Nb3Rb2Br9 (C2/m) by ML-r²SCAN+rVV10 → hole eff. mass 5.6 mₑ